These calculated values have been blurred a little, so none is exact

Within approximate HSE06, Sn substituting for Ge next to a missing Ge atom in SiGe, ordered as zinc blende (the real alloy is random) (remark: Sn_Ge–v_Ge(-1) can rearrange into a lower defect; Sn_Ge(0) can rearrange into a lower defect; v_Ge(-1) can rearrange into a lower defect) is found to have an energy released by the reaction Sn_Ge(0) + v_Ge(-1) → Sn_Ge–v_Ge(-1) of 0.26 eV.

The N_O-V_O complex in monoclinic HfO2 in P21/c was studied in approximate HSE06, where its location of ε(+3/+1) above the valence band edge equals 0.93 eV.